| Compound | Symmetry | System | Functional | Result |
|---|---|---|---|---|
| Ru₃O₈ | Cmmm | - | ML-r2SCAN | largest atomic moment 0.76 μB |
| Y₃ScO₆ | Cmc2₁ | temperature: 300 K | ML-r2SCAN | median free path (heat carriers) 35.4 nm |